Within ML-HSE06 + spin-orbit coupling, GaAs/Hg0.375Zn0.5Cd0.125S, coherently strained to (001)-oriented GaAs (remark: this method failed a lab check) is found to have a CBO (second layer − the first layer) of -0.62 eV. AlxGa1−xSb (x = 0.6875)/InAs1−xSbx (x = 0.0625), coherently strained to (001)-oriented In0.4375Ga0.5625P was studied in ML-HSE06 + spin-orbit coupling (remark: this method failed a lab check), where its CBO (second layer − the first layer) equals -0.56 eV. AlAs0.6875P0.3125/MgS on GaAs(001) was studied in ML-HSE06 + spin-orbit coupling (remark: this method failed a lab check), where its CBO (second layer − the first layer) equals 0.37 eV. Within ML-HSE06 + spin-orbit coupling, Si0.25Ge0.75/Si0.5Ge0.5 on Ge0.9Sn0.1(001) (remark: this method failed a lab check) is found to have a CBO (second layer − the first layer) of -0.25 eV. Within ML-HSE06 + spin-orbit coupling, GaAs/GaAs0.8125P0.1875 on In0.0625Al0.9375P(001) (remark: this method failed a lab check) is found to have a CBO (second layer − the first layer) of 0.09 eV. Within ML-HSE06 + spin-orbit coupling, In0.75Ga0.25As/AlAs0.3125Sb0.6875 on GaSb(110) (remark: this method failed a lab check) is found to have a CBO (second layer − the first layer) of 1.38 eV. In0.5Al0.5As/ZnS0.5625Te0.4375 on In0.25Al0.75As(001) was studied in ML-HSE06 + spin-orbit coupling (remark: this method failed a lab check), where its CBO (second layer − the first layer) equals 0.31 eV. Within ML-HSE06 + spin-orbit coupling, InxGa1−xAs (x = 0.3125)/In0.0625Al0.4375Ga0.5Sb, coherently strained to (001)-oriented InP (remark: this method failed a lab check) is found to have a CBO (second layer − the first layer) of 0.85 eV. Within ML-HSE06 + spin-orbit coupling, GaSb/In0.5625Ga0.4375As0.875Sb0.125, coherently strained to (110)-oriented Al0.875Ga0.125Sb (remark: this method failed a lab check) is found to have a CBO (second layer − the first layer) of -0.94 eV. Within ML-HSE06 + spin-orbit coupling, InxAl1−xAs (x = 0.5)/GaAs1−xSbx (x = 0.8125), coherently strained to (001)-oriented InP (remark: this method failed a lab check) is found to have a CBO (second layer − the first layer) of 0.21 eV. In0.25Ga0.75As0.25P0.75/Si1−xGex (x = 0.25), coherently strained to (001)-oriented Si0.25Ge0.75 was studied in ML-HSE06 + spin-orbit coupling (remark: this method failed a lab check), where its CBO (second layer − the first layer) equals -0.60 eV. Within ML-HSE06 + spin-orbit coupling, MgS/In0.3125Ga0.6875As0.75P0.25, coherently strained to (001)-oriented Ge (remark: this method failed a lab check) is found to have a CBO (second layer − the first layer) of -0.70 eV. Within ML-HSE06 + spin-orbit coupling, Al0.25Ga0.75As0.1875P0.8125/AlAs0.125P0.875 on In0.1875Ga0.8125P(001) (remark: this method failed a lab check) is found to have a CBO (second layer − the first layer) of -0.44 eV. InAs1−xPx (x = 0.9375)/AlAs1−xSbx (x = 0.4375), coherently strained to (001)-oriented InP was studied in ML-HSE06 + spin-orbit coupling (remark: this method failed a lab check), where its CBO (second layer − the first layer) equals 0.60 eV. In0.3125Ga0.6875As0.25Sb0.75/AlAs1−xSbx (x = 0.4375), coherently strained to (001)-oriented GaSb was studied in ML-HSE06 + spin-orbit coupling (remark: this method failed a lab check), where its CBO (second layer − the first layer) equals 0.45 eV. Within ML-HSE06 + spin-orbit coupling, In0.125Al0.1875Ga0.6875As/Si0.40625Ge0.53125Sn0.0625, coherently strained to (110)-oriented Ge (remark: this method failed a lab check) is found to have a CBO (second layer − the first layer) of -0.13 eV.